Predictions of a model fitted to DFT for real and hypothetical materials

We ran ML-HSE on Ba8Au2Ga (Cm) and found that its estimated energy gap is 0.00 eV. We ran ML-HSE on HSi2O3F3 (P3) and found that its estimated energy gap is 8.38 eV. We ran ML-HSE on InIO2F2 (Cmcm) and found that its estimated energy gap is 4.23 eV. We ran ML-HSE on Cu2LiSnP7 (P2_1) and found that its estimated energy gap is 1.43 eV. When Cs6CdO4 (I4/m) is calculated with ML-DD-RSH-CAM with spin-orbit coupling, the estimated energy gap is 3.98 eV. When Ca2MnNiO6 (P2_1/c) is calculated with ML-HSE, the estimated energy gap is 0.94 eV. When MgAg2GeAsSe5 (P21) is calculated with ML-HSE, the estimated energy gap is 0.32 eV. When Hf3Zr4O14 (C2/m) is calculated with ML-HSE, the estimated energy gap is 4.95 eV.